Surrogate-model predictions

I4/mmm OsAl2(001) on F-43m ZnS(110) by estimated r2SCAN+rVV10 → work of separation 1.2 J m-2
indium(110) [I4/mmm]/lanthanum(111) [Fm-3m] stack by estimated r2SCAN+rVV10 → work of separation 2 J m-2
P63/mmc Mo2GaC(10-10) on P-6m2 MoP(10-10) by estimated r2SCAN+rVV10 → work of separation 2.4 J m-2
Nb3Se4(11-20) [P6_3/m]/RbDyO2(0001) [R-3m] stack by estimated r2SCAN+rVV10 (remark: this method failed a lab check: work of separation) → work of separation 0.5 J m-2
AlGaAs2(100) [P-4m2] [zincblende (110)]/lanthanum oxide (0001) [P-3m1] stack by estimated r2SCAN+rVV10 → work of separation 1 J m-2
thulium(0001) [P6_3/mmc]/LaPt2(111) [Fd-3m] stack by estimated r2SCAN+rVV10 → work of separation 3.1 J m-2
SrNbO3(010) [Pnma]/lanthanum oxybromide (001) [P4/nmm] stack by estimated r2SCAN+rVV10 (remark: this method failed a lab check: work of separation) → work of separation 0.9 J m-2
Re(0001) on N-ended Ta2N(0001) (ε-Fe2N structure) by estimated r2SCAN+rVV10 (remark: this method has passed no lab check, and failed one on pairs that react) → work of separation 3.6 J m-2
tantalum diboride (0001) [P6/mmm]/Zr5Ge3(0001) [P6_3/mcm] stack by estimated r2SCAN+rVV10 → work of separation 4.3 J m-2
TiRu(100) [Pm-3m]/lead tetrafluoride (001) [I4/mmm] stack by estimated r2SCAN+rVV10 (remark: this method failed a lab check: work of separation) → work of separation 8 J m-2
TaRu(101) [P4/mmm]/hafnium oxide (110) [Fm-3m] stack by estimated r2SCAN+rVV10 (remark: this method failed a lab check: work of separation) → work of separation 2.6 J m-2
Fd-3m MgCu2(110) on P6/mmm YSi2(10-10) by estimated r2SCAN+rVV10 → work of separation 2.7 J m-2
platinum(111) [Fm-3m]/aluminum(100) [Fm-3m] stack by estimated r2SCAN+rVV10 → work of separation 4.9 J m-2
lanthanum monoselenide (100) [Fm-3m]/thallium hexachloroplatinate (100) [Fm-3m] stack by estimated r2SCAN+rVV10 (remark: this method failed a lab check: work of separation) → work of separation 0.7 J m-2
Pm-3m YAg(110) on P-3m1 SrMg2N2(0001) by estimated r2SCAN+rVV10 (remark: this method failed a lab check: work of separation) → work of separation 1.5 J m-2
cadmium cyanamide (01-12) [R-3m]/silver copper sulfide (010) [Cmcm] stack by estimated r2SCAN+rVV10 → work of separation 0.4 J m-2
cobalt(10-10) [P6_3/mmc]/Cu3Al(100) [Pmmn] stack by estimated r2SCAN+rVV10 → work of separation 3.4 J m-2
Rh(111) on NbSi2(0001) (C40 structure) by estimated r2SCAN+rVV10 (remark: this method has passed no lab check, and failed one on pairs that react) → work of separation 5 J m-2
Pt2Ge(10-10) [P-62m]/nickel germanide (001) [Pnma] stack by estimated r2SCAN+rVV10 → work of separation 2.8 J m-2
CoSn(10-10) [P6/mmm]/sodium magnesium fluoride (010) [Pnma] stack by estimated r2SCAN+rVV10 (remark: this method failed a lab check: work of separation) → work of separation 0.8 J m-2
P63/mmc TiSe(10-10) on Fm-3m HfN(100) by estimated r2SCAN+rVV10 → work of separation 1.1 J m-2
zirconium nitride (100) [Fm-3m]/trivanadium silicide (110) [Pm-3n] stack by estimated r2SCAN+rVV10 → work of separation 3.4 J m-2
antimony(0001)/B-ended titanium diboride (0001) stack by estimated r2SCAN+rVV10 (remark: this method has passed no lab check, and failed one on pairs that react) → work of separation 1.4 J m-2
tantalum tetratelluride (100) [P4/mcc]/iridium(110) [Fm-3m] stack by estimated r2SCAN+rVV10 → work of separation 2 J m-2